Q: What does ML-r2SCAN give for BaAg3As2 (barium silver arsenide) [C2/m]?
A: The volumetric mass density is 7.4 g cm⁻³.

Task: estimate the ML-r²SCAN+U result for Ra2NiNpO6 (radium nickel neptunium oxide) [Fm-3m].
Answer: frequency of the highest longitudinal optical (LO) mode at the Γ point 683 cm-1

Task: estimate the ML-r2SCAN result for BaHfSn2O7 (barium hafnium tin oxide) [C2] (at 300 K).
Answer: κ_lat (c axis) 5 W m⁻¹ K⁻¹

Q: What does ML-HSE06 give for BaCuV2O7 (barium copper vanadium oxide) [Pnma]?
A: The optical birefringence is 0.11.